Machine-learning estimates, not calculations

Within estimated HSE06, the complex formed by a hafnium-on-zinc substitution and a silicon-on-zinc substitution (Hf(Zn)–Si(Zn)) in zincblende zinc monosulfide (space group F4̄3m) (remark: shallow levels aren't counted) is found to have a (+/2+) level relative to the valence band maximum of 2.47 eV.
Within ML-HSE06, the complex formed by a fluorine-on-oxygen substitution and a tellurium-on-oxygen substitution (F(O)–Te(O)) in zircon-type ZrSiO₄ (remark: shallow levels aren't counted) is found to have a (−/+) level's depth below the conduction band minimum of 1.29 eV.
Within ML-predicted HSE06, the complex formed by a lanthanum-on-gallium substitution and a vacancy on the gallium sublattice (La(Ga)–V(Ga)) in gallium mononitride is found to have a binding energy E_b (neutral pair from neutral constituents, positive if bound) of 1.31 eV.
The complex formed by a chlorine-on-oxygen substitution and a chlorine-on-oxygen substitution (Cl(O)–Cl(O)) in disilicon dinitride oxide (space group Cmc2₁) was studied in surrogate HSE06 (remark: shallow levels aren't counted), where its (0/2+) level relative to the valence band maximum equals 3.8 eV.
Within surrogate HSE06, Ag on Cu's site next to Ge on Cu's site in Cu2O (space group Pn-3m) (remark: shallow levels aren't counted) is found to have a (0/+) level's depth below the conduction band minimum of 0.49 eV.
Cd on Hf's site next to Zr on Hf's site in HfSiO4 (space group I41/amd) was studied in ML-predicted HSE06, where its binding energy E_b (Cd(Hf)′ + Zr(Hf)× → (Cd(Hf)-Zr(Hf))′, positive if bound) equals 0.08 eV.
The complex formed by a rhenium-on-hafnium substitution and a strontium-on-hafnium substitution (Re(Hf)–Sr(Hf)) in hafnium(IV) oxide (space group Pca2₁) was studied in ML-HSE06 (remark: shallow levels aren't counted), where its (3−/2−) level relative to the valence band maximum equals 4.93 eV.
Within ML-predicted r²SCAN, Pdᵢ diffusion in lanthanum sesquioxide (space group P3̄m1) (hexagonal, q=0) is found to have a migration barrier of 0.76 eV.